Calculated results with some random noise added

{"compound": "3C-SiC", "system": "O on C's site next to a vacancy of Si", "method": "approximate HSE06", "remark": "v_Si(+1) can rearrange into a lower defect; v_Si can rearrange into a lower defect", "binding energy when E_F lies at the valence band's top [eV]": 2.33}
{"compound": "monoclinic HfO2", "system": "Sr_Hf substitutional defect with In substituting for Hf as its nearest neighbour", "method": "approximate HSE06", "remark": "the host may rearrange around In_Hf–Sr_Hf(0); the host may rearrange around Sr_Hf(+1)", "reaction energy gain for In_Hf(-1) + Sr_Hf(+1) → In_Hf–Sr_Hf(0) [eV]": 0.51}
{"compound": "HfZrO4", "space_group": "Pc", "system": "first-neighbour pair formed by La at a site normally held by Zr and substitutional Mg on the Hf site, an ordered alloy", "method": "approximate HSE06", "remark": "the host may rearrange around La_Zr–Mg_Hf(+2); the host may rearrange around La_Zr(+2); the host may rearrange around Mg_Hf(+1); a lower state of Mg_Hf(+1) may be missing", "binding energy for E_F pinned at the host's own trapped hole's level [eV]": 1.08}
{"compound": "cubic In2O3", "system": "complex of Zr at a site normally held by In and F at a site normally held by O at nearest-neighbour separation", "method": "approximate HSE06", "E_B (neutral) [eV]": -0.46}